compound  method  remark  effective workfunction Φ_eff [eV]
film of crystalline Mo3TaN4 on Al2O3, interfacial oxygen 2 nm⁻²  ML-DFT-r2SCAN  a learned potential made the glass; this method failed a lab check  4.1
film of largely disordered Lu3Bi on ZrO2  ML-DFT-r2SCAN  a learned potential made the glass; this method failed a lab check  3.5
film of crystalline Pt3Al on ZrO2  ML-DFT-r2SCAN  a learned potential made the glass; this method failed a lab check  4.8
film of crystalline Tc3Ta on Al2O3  ML-DFT-r2SCAN  a learned potential made the glass; this method failed a lab check  4.4
film of NiSc on HfO2  ML-DFT-r2SCAN  a learned potential made the glass; this method failed a lab check  3.4
Ta3Pd on amorphous ZrO2  ML-DFT-r2SCAN  a learned potential made the glass; this method failed a lab check  4.0
film of crystalline IrCa on Al2O3, interfacial oxygen 4.5 nm⁻²  ML-DFT-r2SCAN  a learned potential made the glass; this method failed a lab check  3.5
film of crystalline Ta3MoN4 on ZrO2, interfacial oxygen 4.5 nm⁻²  ML-DFT-r2SCAN  a learned potential made the glass; this method failed a lab check  4.5
film of V3Ta on HfO2  ML-DFT-r2SCAN  a learned potential made the glass; this method failed a lab check  3.7
Ag3Rh on amorphous HfO2  ML-DFT-r2SCAN  a learned potential made the glass; this method failed a lab check  4.2
film of Al3Si on SiO2  ML-DFT-r2SCAN  a learned potential made the glass; this method failed a lab check  3.9
film of crystalline NiBe on ZrO2, interfacial oxygen 7 nm⁻²  ML-DFT-r2SCAN  a learned potential made the glass; this method failed a lab check  4.2
film of PbTi on HfO2, interfacial oxygen 7 nm⁻²  ML-DFT-r2SCAN  a learned potential made the glass; this method failed a lab check  4.1
largely disordered AlZr on amorphous ZrO2  ML-DFT-r2SCAN  a learned potential made the glass; this method failed a lab check  3.7
film of Mn3Cu on ZrO2  ML-DFT-r2SCAN  a learned potential made the glass; this method failed a lab check  4.2
film of crystalline Nb3YN4 on ZrO2  ML-DFT-r2SCAN  a learned potential made the glass; this method failed a lab check  3.6
film of largely disordered Hf3Cr on ZrO2, interfacial oxygen 2 nm⁻²  ML-DFT-r2SCAN  a learned potential made the glass; this method failed a lab check  3.6
Ga3Zn on amorphous HfSiO4 with 7 O/nm² between them  ML-DFT-r2SCAN  a learned potential made the glass; this method failed a lab check  4.8
crystalline Ir3Hf on amorphous HfO2  ML-DFT-r2SCAN  a learned potential made the glass; this method failed a lab check  4.4
film of NiPd on HfO2, interfacial oxygen 4.5 nm⁻²  ML-DFT-r2SCAN  a learned potential made the glass; this method failed a lab check  5.5
film of crystalline ScVN2 on ZrO2  ML-DFT-r2SCAN  a learned potential made the glass; this method failed a lab check  3.7
film of ReV on Al2O3  ML-DFT-r2SCAN  a learned potential made the glass; this method failed a lab check  4.0
film of AuGa on SiO2  ML-DFT-r2SCAN  a learned potential made the glass; this method failed a lab check  4.3
largely disordered Pt3Sr on amorphous HfSiO4 with 4.5 O/nm² between them  ML-DFT-r2SCAN  a learned potential made the glass; this method failed a lab check  4.9
film of ScV on HfO2  ML-DFT-r2SCAN  a learned potential made the glass; this method failed a lab check  3.4
film of crystalline TaMo on HfO2  ML-DFT-r2SCAN  a learned potential made the glass; this method failed a lab check  3.9
film of IrSi on HfO2, interfacial oxygen 4.5 nm⁻²  ML-DFT-r2SCAN  a learned potential made the glass; this method failed a lab check  4.5
crystalline Nb3ScN4 on amorphous HfO2 with 7 O/nm² between them  ML-DFT-r2SCAN  a learned potential made the glass; this method failed a lab check  4.9
crystalline Ti3Pb on amorphous HfSiO4 with 7 O/nm² between them  ML-DFT-r2SCAN  a learned potential made the glass; this method failed a lab check  4.1
film of Os3Pt on ZrO2  ML-DFT-r2SCAN  a learned potential made the glass; this method failed a lab check  4.7
film of Ni3In on ZrO2  ML-DFT-r2SCAN  a learned potential made the glass; this method failed a lab check  4.1
film of crystalline AlTc on SiO2  ML-DFT-r2SCAN  a learned potential made the glass; this method failed a lab check  4.3